LiAgAu2Ti2O6 (Cmcm) by ML-r2SCAN → clamped-ion permittivity ε_∞ computed with the r2SCAN functional 8.0
V8Li (I4/mmm) by ML-r²SCAN+rVV10, quasi-harmonic to first order → α_V/3 at 300 K (r2SCAN) 9.7 ppm/K
Mg6Zn6SeS10O (C2/m), interstitial S, in the growth that favours it most by ML-r²SCAN with HSE06 band edges (remark: further charges may be stable) → defect formation enthalpy with the Fermi energy at midgap 1.81 eV
NaTa3O8 (P2_1/c) by ML-r2SCAN → bulk modulus 124 GPa
Hf4Sb4IrRu3Rh (P1) by ML-r2SCAN → high-frequency dielectric constant 17.0
NaTi2N3 (Cmcm) by ML-r²SCAN+rVV10 → r2SCAN-BTE orientationally averaged lattice thermal conductivity at 300 K in the isotopically pure limit 11.1 W m-1 K-1
Ti4ZnRhO2 (I4/m) by ML-r2SCAN → estimated band gap 0.00 eV
PbZrO3/BaTi0.5Sn0.5O3 heterostructure (substrate: La0.5Bi0.5In0.5Y0.5O3(001)) by an ML model of a dielectric-dependent hybrid + spin-orbit coupling (remark: this method failed a lab check) → valence band offset E_v(PbZrO3) − E_v(BaSn0.5Ti0.5O3) 0.92 eV
Zn2SnSiN4 (Pmn2_1), antimony dopant on a zinc site by ML-HSE06 (remark: further charges may be stable) → (0/+) level relative to the valence band maximum 2.53 eV
CaMoO4 (001) [I4_1/a]/NaI (100) [Fm-3m] junction by ML-r²SCAN+rVV10 with HSE06 band edges → valence band offset E_v(CaMoO4) − E_v(NaI) -2.26 eV
amorphous Al0.63Ti0.37Ox by ML-r²SCAN+rVV10 (remark: a learned potential made the glass) → density (d) 3.50 g cm⁻³
Ni2NbGe (Pbam) by ML-r2SCAN → estimated band gap 0.00 eV